Estimates, from a fitted model

For each compound: ML-estimated elastic constant C33 [GPa]; ML-estimated mean atomic volume [Å^3]; ML-estimated enthalpy of formation [eV/at.]; ML-estimated thermal conductivity [W m⁻¹ K⁻¹]; ML-estimated bulk modulus B [GPa]
Er2S0.7Se0.3O2, 211, 16.25, -3.6, 4.2, 125
LaAsS4, 68, 24.6, -1.1, 1.6, 41.8
Ga2Fe3PO10, 237, 11.23, -2.1, 4.8, 153
Rh5Si3, 333, 13.13, -0.79, 11, 222
GaAsS4, 43.0, 23.6, -0.42, 2.7, 22.2
Sn2Ca, 62, 29.1, -0.51, 11, 39.3
Co2O3 (cobalt(III) oxide), 372, 8.95, -1.3, 17, 236
Cr2K3RbO8 (P-3m1, #164), 52, 17.32, -2.1, 1.6, 28.0
ScSe2, 110, 22.7, -1.5, 2.6, 55
PrFe2B2Ge, 230, 13.27, -0.49, 9, 142
SiTi5B2, 258, 13.47, -0.72, 21, 159
PbCd3, 58, 23.6, 0.00, 44, 44.5
ReP, 475, 13.85, -0.38, 24, 239
La1.96Sr0.04CuO4, 253, 13.84, -3.0, 3.7, 136
RuC6, 333, 8.69, 0.23, 62, 206
TbCd2Ni2C, 191, 15.76, -0.29, 20, 115